Calculated results with some random noise added

According to approximate HSE06, iron diffusing interstitially in rutile germania (triply positive, unpaired electrons: 1) (remark: By the program's test, r2SCAN's top is a crossing of two electronic states, and not a smooth saddle; If the spin changes on the way, to 3 unpaired electrons, the barrier in r2SCAN in the smaller cell could be as low as 1.03 eV; If the spin changes on the way, to 5 unpaired electrons, the barrier in r2SCAN could be as low as 0.42 eV; In HSE06 the form with 5 unpaired electrons is 0.19 eV lower, and its own barrier is 0.32 eV) has a migration barrier (along [0 0 1]) of 2.13 eV.
According to approximate HSE06, a nitrogen substitutional on oxygen paired with an aluminum monovacancy in alpha-aluminum oxide (#167) (remark: N_O–v_Al can rearrange into a lower defect; v_Al can rearrange into a lower defect) has a binding energy (positive if they attract) (N_O(0) + v_Al(0) → N_O–v_Al(0)) of 3.84 eV.
At the approximate HSE06 level, a carbon substitutional on boron paired with a boron monovacancy in c-boron nitride shows a transition level above valence band (+1/0) of 1.04 eV.
At the approximate HSE06 level, a magnesium substitutional on hafnium paired with a titanium substitutional on hafnium in ordered Hf<sub>0.5</sub>Zr<sub>0.5</sub>O<sub>2</sub> (#7) (ordered mixed crystal) shows a binding energy (positive if they attract) (Fermi level at the conduction band's bottom) of -0.52 eV.
According to approximate HSE06, a fluorine substitutional on oxygen paired with a nitrogen substitutional on oxygen in A-type lanthana (remark: F_O–N_O(+1) is lower with its parts further apart) has a transition level above valence band (+1/0) of 1.56 eV.
According to approximate HSE06, a nitrogen substitutional on oxygen paired with a copper interstitial in baddeleyite-type hafnia has a transition level above valence band (+4/+2) of 1.02 eV.
At the approximate HSE06 level, a titanium substitutional on silicon paired with a silicon monovacancy in 4H-silicon carbide (#186) (remark: Ti_Si–v_Si(-1) can rearrange into a lower defect; Ti_Si–v_Si can rearrange into a lower defect) shows a transition level below conduction band (-1/-2) of 0.95 eV.
At the approximate HSE06 level, a hafnium substitutional on yttrium paired with a hafnium substitutional on yttrium in C-type yttria shows a binding energy (positive if they attract) (between neutral defects) of 0.05 eV.
According to approximate HSE06, As on N's site next to Fe on Ga's site in wurtzite GaN (P63mc) has a binding energy (positive if they attract) (As_N(+1) + Fe_Ga(0) + h⁺ → As_N–Fe_Ga(+2)) of 0.88 eV.
According to approximate r²SCAN, Nb migration by the vacancy mechanism in Pt (Fm-3m) (fcc, on Pt's site, paired with a vacancy of Pt) (remark: The lowest form has the vacancy as far from the guest as the definition allows, so they may repel, and be kept together only by the definition) has a migration barrier (in all three dimensions) of 2.13 eV.